# Properties predicted by machine learning for possibly hypothetical materials (not simulated directly)

K2IrF6 [P-3m1] was studied in ML-r²SCAN, where its longitudinal sound velocity equals 3.22 km/s.